Estimated by a model fitted to DFT

orthorhombic SrSn(010)/tetragonal Mo5Ge3(110) junction | surrogate r2SCAN+rVV10 | ideal work of separation (W_sep) 1.35 J/m²
Hf(0001)/TiO2(110) (rutile type) stack | surrogate r2SCAN+rVV10 (remark: this method failed a lab check: a work of adhesion's change between two substrates) | separation work 3.16 J/m²
B2 TbMg(100)/orthorhombic ScGe(111) junction | surrogate r2SCAN+rVV10 | ideal work of separation (W_sep) 2.26 J/m²
CsCl-type YbIn(100)/cubic LaPd3(100) junction | surrogate r2SCAN+rVV10 | ideal work of separation (W_sep) 3.08 J/m²